Compound & Symmetry & Theory & Electron effective mass [m_e] \\
\hline
Ba4Dy7ErSe14S2 & P-1, #2 & ML-r²SCAN+rVV10 & 0.50 \\
RbSn2O6 & C2/c, #15 & ML-r²SCAN & 7.4 \\
Na2Sc2HfSe6 & C2/m, #12 & ML-r²SCAN+rVV10 & 0.71 \\
Ge11H16O5 & P-1, #2 & ML-r²SCAN+rVV10 & 1.72 \\
CdNb2O6 & P21/c & ML-r²SCAN & 2.20 \\
ZnCl2·2H2O & Pmna & ML-r²SCAN+rVV10 & 0.43 \\
MnPO4 & Pnma & ML-r²SCAN+U & 1.93 \\
Mn3(PO4)2·4H2O & P21/c, #14 & ML-r²SCAN+U & 0.48 \\
LuScPt2O7 & C2, #5 & ML-r²SCAN & 1.51 \\
Tl6CdI2Br6 & Fm-3m, #225 & ML-r²SCAN+rVV10 & 0.43 \\
Mg3Mn3Co4Cl4O8 & P-1, #2 & ML-r²SCAN+U & 9.2 \\
CsTmS2 & P63/mmc & ML-r²SCAN+rVV10 & 0.48 \\
AgGa3As2Se2 & P-4m2, #115 & ML-r²SCAN+rVV10 & 0.069 \\
Hf2WO4(PO4)2 & Pbcn & ML-r²SCAN & 3.7 \\
CsCl-type barium monoselenide & - & ML-r²SCAN+rVV10 & 0.44 \\
Ba2GaTaO6 & I4/m & ML-r²SCAN & 1.59 \\
CaMoO4 & F-43m & ML-HSE06 with spin-orbit coupling where it matters, over all directions & 1.86 \\
ordered Na0.5Li0.5BNH5 & P-1, #2 & ML-r²SCAN & 1.09 \\
ordered Sr1.5Ca1.5CrN4 & Ama2, #40 & ML-r²SCAN & 1.97 \\
Bi4GeTe6S & P-3m1, #164 & ML-r²SCAN+rVV10 & 0.216 \\
C24H30Cl4Ti4O2 & P-4n2, #118 & ML-r²SCAN+rVV10 & 18.2 \\
InSi2P & Pca21, #29 & ML-r²SCAN+rVV10 & 0.41 \\
H14C11N2O3 & P2, #3 & ML-r²SCAN & 6.7 \\
CuMgPtO4 & C2/m, #12 & ML-r²SCAN & 5.4 \\
Mg2Ga2PN5 & Cc & ML-r²SCAN+rVV10 & 0.32 \\
C8H8F2La4S & P-1 & ML-r²SCAN+rVV10 & 3.7 \\
C8H12IN3 & P-1, #2 & ML-r²SCAN+rVV10 & 5.8 \\
Co3Cr3W2O16 & P1, #1 & ML-r²SCAN+U & 10.1 \\
C12H8Br2N2O2Ru & Pc, #7 & ML-r²SCAN+rVV10 & 5.8 \\
Rb5AuF6 & C2/m & ML-r²SCAN & 1.13 \\
NiV(PO4)2 & P21/m, #11 & ML-r²SCAN+U & 9.5 \\
YCoB3O7 & Cmme, #67 & ML-r²SCAN+U & 8.4 \\